monoclinic Li2Rh2TiS6 [C2/m, monoclinic]; ML-r2SCAN shifted to the HSE06 gap; birefringence at long wavelengths: 0.69
triclinic ZnVSiO5 [P-1, triclinic]; ML-r2SCAN+U; gap slope with pressure: -12 meV/GPa